Cr(110)/MgCO3(10−14) (calcite structure) interface by ML-r2SCAN+rVV10 with HSE06 band edges => n-SBH 2.33 eV
Tl(0001) on YF3(001) (β-YF3 structure) by ML-r2SCAN+rVV10 with HSE06 band edges => n-SBH 3.84 eV
Al(111) on Li2O(110) (antifluorite structure) by ML-r2SCAN+rVV10 with HSE06 band edges => n-SBH 2.56 eV
Y(0001)/ZnF2(100) (rutile structure) interface by ML-r2SCAN+rVV10 with HSE06 band edges => n-SBH 0.70 eV
Pb(111)/SrHfO3(001) (orthorhombic perovskite structure) interface by ML-r2SCAN+rVV10 with HSE06 band edges => n-SBH 2.07 eV
In(101)/LaInO3(010) (orthorhombic perovskite structure) interface by ML-r2SCAN+rVV10 with HSE06 band edges => n-SBH 1.53 eV
Zn(0001)/LaAlO3(10−10) (rhombohedral perovskite structure) interface by ML-r2SCAN+rVV10 with HSE06 band edges => n-SBH 1.53 eV
Cd(0001) on LiTaO3(11−20) (lithium niobate structure) by ML-r2SCAN+rVV10 with HSE06 band edges => n-SBH 0.77 eV
Hf(0001)/BaO(001) (rock salt structure) interface by ML-r2SCAN+rVV10 with HSE06 band edges => n-SBH -0.07 eV
K(110)/Hf-terminated SrHfO3(010) (orthorhombic perovskite structure) interface by ML-r2SCAN+rVV10 with HSE06 band edges => n-SBH 0.78 eV
Hf(0001)/B2O3(01−11) (trigonal boria structure) interface by ML-r2SCAN+rVV10 with HSE06 band edges => n-SBH 3.16 eV
Ir(001)/YPO4(100) (zircon structure) interface by ML-r2SCAN+rVV10 with HSE06 band edges => n-SBH 4.26 eV